Machine-learning estimates, not calculations

At the surrogate DFT (r2SCAN) level, diffusion of interstitial rhenium in ZrO2 in P4_2/nmc, No. 137 (tetragonal, charge state 0) shows a migration barrier of 1.88 eV.
At the ML-predicted hybrid DFT (HSE06) level, a tin atom occupying a gallium lattice site neighboring a gallium self-interstitial in cubic GaP shows a binding energy (positive if they attract) (between neutral defects) of 0.86 eV.